LaAs<sub>5</sub>O<sub>8</sub> (space group P4/m); ML-r2SCAN; incompressibility 32.5 GPa
silver magnesium aluminum sulfide AgMg<sub>2</sub>AlS<sub>4</sub> (space group I-42m), interstitial Ag diffusion, ion charge: 1, path: the easiest; ML-HSE06 on a learned potential's paths; migration barrier E<sub>m</sub> 0.21 eV
strontium scandium platinum germanide Sr<sub>2</sub>ScPt<sub>3</sub>Ge<sub>4</sub> (space group P-4m2); ML-r2SCAN; ΔH<sub>f</sub> -0.88 eV/atom
Ba3Al(BO3)3 (space group R-3), neutral Al vacancy, Al-rich; ML-r2SCAN; E<sub>form</sub> 12.32 eV
Y<sub>28</sub>Mg<sub>7</sub>TiGe<sub>21</sub>W (space group P4/mmm); ML-r2SCAN; shear modulus μ 50 GPa
Bi<sub>2</sub>Ge<sub>3</sub>O<sub>9</sub> (space group P6<sub>3</sub>/m), Sn on the Bi site; ML-r2SCAN with HSE06 band edges (remark: further charges may be stable); (0/−) defect level above the top of the valence band 2.19 eV
Cd7Sn4HgGe4As16 (space group P21/c); ML-DD-RSH-CAM with spin-orbit coupling; estimated E<sub>gap</sub> 0.38 eV
cadmium tungsten molybdenum oxide Cd<sub>2</sub>WMoO<sub>8</sub> (space group I-4); ML-G0W0 with spin-orbit coupling; estimated E<sub>gap</sub> 4.54 eV
lithium zinc indium selenide LiZn<sub>3</sub>InSe<sub>5</sub> (space group P2<sub>1</sub>), (10-2) slab; ML-r2SCAN; E<sub>vac</sub> − E<sub>VBM</sub> 6.00 eV
Ag1 As2 Cu1 Sr2(10$\bar{1}$0) slab (space group P$\bar{6}$m2, no. 187), from the bulk band edges; ML-HSE06; E<sub>vac</sub> − E<sub>VBM</sub> 3.15 eV
Sr2LaGaO5 (space group Ima2); ML-r2SCAN; ε<sub>elec</sub> from r2SCAN 3.76
yttrium chromium nitride Y<sub>2</sub>Cr<sub>2</sub>N<sub>3</sub> (space group C2/m), (110) slab; ML-r2SCAN; E<sub>vac</sub> − E<sub>F</sub> 3.03 eV
Ge/AlAs0.3125P0.6875 on GaAs(110); ML-HSE06 with spin–orbit coupling (remark: this method failed a lab check); valence band offset (Ge relative to AlAs<sub>0.3125</sub>P<sub>0.6875</sub>) 1.47 eV
Al1 Sc1 Se3(11$\bar{1}$) slab (space group C2/m, no. 12); ML-r2SCAN; E<sub>vac</sub> − E<sub>VBM</sub> 6.20 eV
Na6SiO4(SO4) (space group I41/amd); ML-r2SCAN; incompressibility 58 GPa
BiSiTe<sub>3</sub> (space group R-3); ML-r2SCAN+rVV10; incompressibility 24.3 GPa